Output of a DFT surrogate for real and hypothetical materials (not first-principles results).

CuAlTeS (space group Cc); ML-r²SCAN+rVV10; shear modulus: 32 GPa